{"compound": "CaTaAl2Zn6Ag3", "space_group": "P-3", "method": "ML-r2SCAN meta-GGA", "interband ε2 at 0.75 eV": 46}
{"compound": "Ca4Hf2NiMn", "space_group": "R-3m", "method": "ML-r2SCAN meta-GGA", "interband ε2 at 0.75 eV": 40}
{"compound": "LaRhCu₂", "space_group": "I4/mmm", "method": "ML-r2SCAN meta-GGA", "interband ε2 at 0.75 eV": 18}
{"compound": "Yb3Zn9Ag", "space_group": "Immm", "method": "ML-r2SCAN meta-GGA", "interband ε2 at 0.75 eV": 82}
{"compound": "AgCuMg₂Te₄", "space_group": "Fmm2", "method": "ML-r2SCAN+rVV10", "interband ε2 at 0.75 eV": 13}
{"compound": "TaPd₂Ag", "space_group": "I4/mmm", "method": "ML-r2SCAN meta-GGA", "interband ε2 at 0.75 eV": 32}
{"compound": "Sc₃In₂Ge₃", "space_group": "Cmcm", "method": "ML-r2SCAN meta-GGA", "interband ε2 at 0.75 eV": 49}
{"compound": "Sn₂PdCu₃Al₂", "space_group": "P3m1", "method": "ML-r2SCAN meta-GGA", "interband ε2 at 0.75 eV": 31}
{"compound": "ZrIrSi2", "space_group": "Cmcm", "method": "ML-r2SCAN meta-GGA", "interband ε2 at 0.75 eV": 36}
{"compound": "ScIrMg₃", "space_group": "Pm3̄m", "method": "ML-r2SCAN meta-GGA", "interband ε2 at 0.75 eV": 46}
{"compound": "LaPd₇Sb₂P₂", "space_group": "I4/mmm", "method": "ML-r2SCAN meta-GGA", "interband ε2 at 0.75 eV": 38}
{"compound": "YPd6Ni", "space_group": "Cm", "method": "ML-r2SCAN meta-GGA", "interband ε2 at 0.75 eV": 53}